Machine-learning estimates, not calculations

Q: What does surrogate r2SCAN+rVV10 give for the hexagonal BeO(11-20)/cubic InP(111)A interface?
A: The W_sep is 0.41 J/m2.

Task: estimate the surrogate r2SCAN+rVV10 result for the cubic YPt3(100)/cubic Ge(111) interface (remark: this method failed a lab check: work of separation).
Answer: W_sep 3.03 J/m2

Q: What does surrogate r2SCAN+rVV10 give for the cubic YbHg(110)/CuAu-I-type MnPt(110) interface?
A: The W_sep is 2.53 J/m2.

Task: estimate the surrogate r2SCAN+rVV10 result for the orthorhombic YGe3(010)/tetragonal InGaP2(001) [zincblende (100)] interface (remark: this method failed a lab check: work of separation).
Answer: W_sep 2.23 J/m2

Task: estimate the surrogate r2SCAN+rVV10 result for the D0a Cu3Al(021)/cubic NiAl(110) interface.
Answer: W_sep 3.01 J/m2

Task: estimate the surrogate r2SCAN+rVV10 result for the tetragonal Ta2Ni(110)/cubic Pd3Sn(111) interface.
Answer: W_sep 4.26 J/m2

Task: estimate the surrogate r2SCAN+rVV10 result for the orthorhombic perovskite LaCrO3(100)/cubic SrTiO3(110) interface.
Answer: W_sep 3.21 J/m2

Task: estimate the surrogate r2SCAN+rVV10 result for the Be(0001)/rock salt-type VN(001) interface (remark: this method has passed no lab check, and failed one on pairs that react).
Answer: W_sep 1.65 J/m2